ML-DFT (r2SCAN) gives HfSiO4 covered by ZrN (remark: a learned potential made the glass; this method failed a lab check) a Φm,eff of 3.75 eV.
ML-r2SCAN+U gives orthorhombic TlCrMo2O8 (space group Pnma, No. 62) (remark: without LO-TO splitting) a maximum zone-center phonon frequency (no LO-TO splitting) of 1000 1/cm.